Estimated by a model fitted to DFT

We ran estimated r2SCAN+rVV10 on Pnma FeB(110) on Pnnm CaCl2(100) (remark: this method failed a lab check: work of separation) and found that its work of interfacial separation is 0.54 J m-2. When Cu(100) (Fm-3m) on a Ni2Si(100) (Pnma) substrate is calculated with estimated r2SCAN+rVV10, the work of interfacial separation is 3.67 J m-2. When YScO3(001) (Pnma) on a Pb2O3(100) (P2_1/c) substrate is calculated with estimated r2SCAN+rVV10, the work of interfacial separation is 1.24 J m-2. We ran estimated r2SCAN+rVV10 on Fm-3m Cu(100) on Fm-3m Rb2O(110) (remark: this method failed a lab check: work of separation) and found that its work of interfacial separation is 0.93 J m-2. We ran estimated r2SCAN+rVV10 on Y(0001)/Ti-terminated Ti5Si3(0001) (remark: this method has passed no lab check, and failed one on pairs that react) and found that its work of separation (WoS) is 2.66 J m-2. We ran estimated r2SCAN+rVV10 on NdTe(100) (Fm-3m) on a Lu2Ti2O7(100) (Fd-3m) substrate (remark: this method failed a lab check: work of separation) and found that its work of interfacial separation is 1.14 J m-2. When NiAs(10-10) (P6_3/mmc) on a MoSi2(001) (I4/mmm) substrate is calculated with estimated r2SCAN+rVV10, the work of interfacial separation is 1.81 J m-2. When Al(100) (Fm-3m) on a Sn(110) (I4_1/amd) substrate is calculated with estimated r2SCAN+rVV10, the work of interfacial separation is 1.42 J m-2. When BaAg5(10-10) (P6/mmm) on a RuAl(100) (Pm-3m) substrate is calculated with estimated r2SCAN+rVV10, the work of interfacial separation is 2.87 J m-2. When YIr2(111) (Fd-3m) on a ZrRh3(111) (Pm-3m) substrate is calculated with estimated r2SCAN+rVV10, the work of interfacial separation is 4.4 J m-2. We ran estimated r2SCAN+rVV10 on NbRh3(111) (Pm-3m) on a NbTe2(20-1) (C2/m) substrate and found that its work of interfacial separation is 2.03 J m-2. When Pb(110) (Fm-3m) on a TiW(110) (Fd-3m) [bcc (110)] substrate is calculated with estimated r2SCAN+rVV10, the work of interfacial separation is 2.2 J m-2. When Rh(111)/LaGaO3(010) is calculated with estimated r2SCAN+rVV10 (remark: this method failed a lab check: a work of adhesion's change between two substrates), the work of separation (WoS) is 2.1 J m-2. We ran estimated r2SCAN+rVV10 on Co2Si(001) (Pnma) on a LaCu2(10-11) (P6/mmm) substrate and found that its work of interfacial separation is 2.98 J m-2. When Sc5Si3(0001) (P6_3/mcm) on a NaErS2(0001) (R-3m) substrate is calculated with estimated r2SCAN+rVV10 (remark: this method failed a lab check: work of separation), the work of interfacial separation is 1.61 J m-2. When CaS(100) (Fm-3m) on a ZrMo2O8(001) (C2/c) substrate is calculated with estimated r2SCAN+rVV10, the work of interfacial separation is 0.56 J m-2. When ZrRu(100) (Pm-3m) on a Cu(111) (Fm-3m) substrate is calculated with estimated r2SCAN+rVV10, the work of interfacial separation is 3.51 J m-2. When F-43m NbRuSb(110) on R3m RbIO3(11-20) is calculated with estimated r2SCAN+rVV10, the work of interfacial separation is 2.47 J m-2. We ran estimated r2SCAN+rVV10 on CaAg(001) (Cmcm) on a HfSi2(010) (Cmcm) substrate and found that its work of interfacial separation is 2.06 J m-2. When LiPb(10-11) (R-3m) on a Pa(110) (I4/mmm) substrate is calculated with estimated r2SCAN+rVV10, the work of interfacial separation is 2.71 J m-2. We ran estimated r2SCAN+rVV10 on V3B2(100) (P4/mbm) on an AlInAs2(100) (P-4m2) [zincblende (110)] substrate (remark: this method failed a lab check: work of separation) and found that its work of interfacial separation is 3.21 J m-2. We ran estimated r2SCAN+rVV10 on TiSi2(111) (Fddd) on a CaPdF6(01-12) (R-3) substrate (remark: this method failed a lab check: work of separation) and found that its work of interfacial separation is 2.8 J m-2. When Fm-3m YB12(100) on Pm-3m TiIr3(100) is calculated with estimated r2SCAN+rVV10, the work of interfacial separation is 5.94 J m-2. We ran estimated r2SCAN+rVV10 on Os(0001) (P6_3/mmc) on a Nb5N6(0001) (P6_3/mcm) substrate and found that its work of interfacial separation is 2.74 J m-2. When CrB(010) (Cmcm) on a LiPd(10-10) (P-6m2) substrate is calculated with estimated r2SCAN+rVV10, the work of interfacial separation is 3.39 J m-2. We ran estimated r2SCAN+rVV10 on PdSb2(100) (Pa-3) on an InBr(010) (Cmcm) substrate (remark: this method failed a lab check: work of separation) and found that its work of interfacial separation is 0.41 J m-2. We ran estimated r2SCAN+rVV10 on V2C(010) (Pbcn) on a BN(0001) (P6_3/mmc) substrate (remark: this method failed a lab check: work of separation) and found that its work of interfacial separation is 1.06 J m-2. When TaAs2(10-1) (C2/m) on a BaPd(010) (Cmcm) substrate is calculated with estimated r2SCAN+rVV10, the work of interfacial separation is 1.53 J m-2. When HfS2(0001) (P-3m1) on an Ag3PS4(010) (Pmn2_1) substrate is calculated with estimated r2SCAN+rVV10, the work of interfacial separation is 0.27 J m-2. We ran estimated r2SCAN+rVV10 on TaN(10-10) (P-62m) on a Ta5N6(0001) (P6_3/mcm) substrate and found that its work of interfacial separation is 3.56 J m-2. We ran estimated r2SCAN+rVV10 on GeSe(100) (Pnma) on a MgCO3(10-14) (R-3c) substrate and found that its work of interfacial separation is 0.32 J m-2. When In(101)/Ni2B(112) is calculated with estimated r2SCAN+rVV10 (remark: this method has passed no lab check, and failed one on pairs that react), the work of separation (WoS) is 2.63 J m-2.